Machine-learning estimates, not calculations

1. C [Fd-3m], Mn_C-Pt_C complex: estimated HSE06 (remark: shallow levels aren't counted) 0/-1 thermodynamic level (from VBM) 3.21 eV
2. α-Al2O3, lithium in place of one aluminum atom paired with a Sn_Al substitution: ML-estimated HSE06 (remark: shallow levels aren't counted) transition level above valence band (0/-1) 1.07 eV
3. Si2N2O [Cmc21], 1NN complex of Li occupying one Si site with an empty Si lattice site: surrogate HSE06 (remark: shallow levels aren't counted) transition level above valence band (-1/-2) 3.04 eV
4. wurtzite GaN [P63mc], Si on N's site next to a vacancy of Ga: surrogate HSE06 (remark: shallow levels aren't counted) ε(+5/+4) − E_V 0.03 eV
5. diamond cubic Si [Fd-3m], pair made of a vanadium interstitial defect and a substitutional sulfur atom: ML-estimated HSE06 (remark: shallow levels aren't counted) transition level above valence band (+2/+1) 0.04 eV
6. Hf0.5Zr0.5O2 in hafnia's polar orthorhombic form, with Hf and Zr in alternate (001) planes, In on Zr's site next to W on Hf's site: ML-HSE06 (remark: shallow levels aren't counted) position of the -2/-4 level above the VBM 5.11 eV
7. 4H-SiC, vacancy of C next to interstitial F: ML-estimated HSE06 (remark: shallow levels aren't counted) location of ε(+2/+1) above the valence band edge 0.5 eV
8. α-quartz SiO2, nearest-neighbor pair of a H atom at an interstitial site and Be in place of one Si atom: surrogate HSE06 (remark: shallow levels aren't counted) transition level for +1/0 relative to the VBM 0.83 eV
9. rutile SnO2, nearest-neighbor pair of a V_Sn vacancy and Cu in place of one Sn atom: estimated HSE06 (remark: shallow levels aren't counted) transition level above valence band (0/-1) 1.06 eV
10. cubic Sc2O3, Mo_Sc-Sr_Sc complex: ML-HSE06 (remark: shallow levels aren't counted) +2/+1 charge-state transition energy above the VBM 1.98 eV
11. beta-Ga2O3, In_Ga-Na_Ga pair: ML-HSE06 (remark: shallow levels aren't counted) transition level above valence band (0/-1) 1.18 eV